Estimated by a model fitted to DFT

Pm-3m Ni3Si(110) on P63/mmc BN(0001)
functional: ML-estimated r²SCAN+rVV10
remark: this method failed a lab check: work of separation
separation work: 1.1 J m⁻²

P-4m2 AlInP2(100) [zincblende (110)] on Cmc21 Bi2GeO5(100)
functional: ML-estimated r²SCAN+rVV10
separation work: 1.77 J m⁻²

Nb6C5 (11-1) (C2/m) on top of BeF2 (10-10) (P3121)
functional: ML-estimated r²SCAN+rVV10
remark: this method failed a lab check: work of separation
separation work: 1.4 J m⁻²

NaCl (100) (Fm-3m) on top of Cu3VS4 (100) (P-43m)
functional: ML-estimated r²SCAN+rVV10
separation work: 0.58 J m⁻²